Approximate values from a learned model for known or invented materials (not calculations):

amorphous Sn22In7Te71 | ML-r2SCAN+rVV10 (remark: a learned potential made the glass) | formation energy per atom: -0.06 eV per atom
orthorhombic CaBr$_2$(110) on top of hexagonal K$_3$Sb(0001) | ML-r2SCAN+rVV10 with HSE06 band edges | hole barrier from CaBr$_2$ into K$_3$Sb: -4.81 eV
amorphous tantalum magnesium silicon oxide (Mg/(Ta+Mg+Si) = 0.32, Si/(Ta+Mg+Si) = 0.26) | an ML model of a learned potential | density ρ: 5.08 g/cm3
InAl$_3$N$_4$ (#8), $\mathrm{V_{N}}$ defect | ML-DD-RSH-CAM (remark: further charges may be stable) | donor level (0/+) above E$_v$: 3.86 eV
Co$_3$BiSb$_2$Rh$_6$Se$_{12}$ (#4) | ML-r2SCAN+rVV10 | E$_f$: -0.44 eV per atom
AgGa$_2$AsS$_2$ (#119), $\mathrm{Ir_{S}}$ defect | ML-r2SCAN with HSE06 band edges (remark: further charges may be stable) | acceptor ionization energy (-/0): 0.91 eV
KNaTeF$_6$ (#149) | ML-r2SCAN | E$_f$: -2.57 eV per atom
junction between In$_{0.5}$Al$_{0.1875}$Ga$_{0.3125}$As and AlAsSb (Sb content 43.75%) on a (001) In$_{0.625}$Al$_{0.375}$As substrate | ML-HSE06+SOC (remark: this method failed a lab check) | electron barrier from In$_{0.5}$Al$_{0.1875}$Ga$_{0.3125}$As into AlAs$_{0.5625}$Sb$_{0.4375}$: 0.69 eV
Mg$_4$TaNbN$_6$ (#13) | ML-r2SCAN | predicted energy band gap: 1.41 eV
V$_2$Cr$_2$B$_7$Ru$_9$ (#164) | ML-r2SCAN (remark: without LO-TO splitting) | highest-frequency Γ mode without LO–TO splitting: 638 cm-1
Tl$_4$CrCo$_3$F$_{13}$ (#36) | ML-HSE06 | ε$_{inf}$: 2.92
ErSb/α-Ga$_2$O$_3$(11$\bar{2}$0) Schottky contact | ML-r2SCAN | specific interfacial energy: -3.73 J m-2
Fe (P63/mmc), dilute Nb solute | ML-r2SCAN | heat of solution with respect to the pure elemental solute: 0.07 eV
Rh$_4$FeGa$_2$ (#166) | ML-r2SCAN | free-carrier plasma frequency: 4.16 eV
ML SnSe$_2$ in contact with Ti$_3$C$_2$Cl$_2$ | ML-r2SCAN+rVV10 | unrelaxed work of adhesion: 0.23 J m-2
amorphous As15Sb2Se83 | ML-r2SCAN+D3 (remark: a learned potential made the glass) | formation energy per atom: 0.05 eV per atom